A fitted model's guesses for known or invented materials (not calculations).

[ML-r2SCAN] crystalline Hf3MoN4 on top of a-HfO2 (remark: a learned potential made the glass): unrelaxed work of separation = 2.45 J/m²
[ML-r2SCAN] Mg3Ti on top of a-HfO2, with 2 O/nm² at the interface (remark: a learned potential made the glass): unrelaxed work of separation = 2.71 J/m²